ML-r²SCAN+rVV10 predicts that amorphous Ta9Se60Te31 (remark: a learned potential made the glass) has a density of 5.15 g/cm³.
ML-r²SCAN with HSE06 band edges gives the N_S defect in monoclinic ordered CuGaSe₀.₅S₁.₅ [C2] (Δμ at the growth limit of lowest defect ΔHf) (remark: further charges may be stable) a formation energy with Fermi level in mid gap of 1.63 eV.
ML-hybrid DFT (HSE06) predicts that rhombohedral MgSn₆Ge₇Se₁₄ [R3] has an estimated band gap of 0.87 eV.
ML-r²SCAN+rVV10 with HSE06 band edges predicts that a Ru₄Si₃(001)/TiO₂(100) (P4₂/mnm) Schottky contact, fit 3 (remark: this method failed a lab check) has an electron barrier of 0.48 eV.
ML-DFT (r2SCAN) gives Li6Mg2Ta6PbO21 [P-4] (at 300 K) an isotopically pure lattice thermal conductivity of 2.21 W/(m K).
ML-DFT (r2SCAN) gives rhombohedral Er₃Mn₂Co₇ [R3̄m] a plasma frequency of 2.77 eV.
ML-r²SCAN with HSE06's shift predicts that a-La₂O₃-TiO₂-Al₂O₃-Ta₂O₅ (molar ratio 31.5:42.5:19.7:6.3) (remark: a learned potential made the glass; this method failed a lab check) has an estimated Tauc gap of 4.67 eV.
ML-DFT (r2SCAN) gives monoclinic Na₂Zn(AsO₄)(OH) [P2₁/c] (T = 300 K) an isotopically pure lattice thermal conductivity of 1.59 W/(m K).
ML-DD-RSH-CAM predicts that the Si_Ga defect in orthorhombic Ga₂P₃N₇ [P2₁2₁2] (remark: further charges may be stable) has a transition level above valence band (+1/0) of 4.56 eV.
ML-HSE06+SOC predicts that the junction between GaSb₀.₈₇₅As₀.₁₂₅ and In₀.₀₆₂₅Al₀.₇₅Ga₀.₁₈₇₅Sb grown on InP₀.₇₅Sb₀.₂₅(001) (remark: this method failed a lab check) has a hole barrier from the first layer into the second of 0.21 eV.
ML-r²SCAN on a learned potential's paths predicts that Rh diffusing interstitially in monoclinic Ba₂RhGe [P2₁/m] (path: the easiest) has a migration barrier of 0.70 eV.
ML-r²SCAN+rVV10 predicts that orthorhombic BaLuCuSe₂S [Cmcm] has an estimated band gap of 1.21 eV.
ML-hybrid DFT (HSE06) gives orthorhombic LiAlSiS₄ [C222₁] an electronic permittivity of 4.09.
ML-hybrid DFT (HSE06) predicts that orthorhombic YSi₂N₃ [Amm2] has an estimated band gap of 1.70 eV.
ML-r²SCAN+rVV10 with HSE06 band edges gives P63/mcm Zr5Ge3(10-10) on P63/mmc ScAl3C3(0001) (remark: this method failed a lab check) an electron barrier of 0.32 eV.
ML-DFT (r2SCAN) gives W₃Mg/a-ZrO₂ (remark: a learned potential made the glass; this method failed a lab check) an effective work function of 3.62 eV.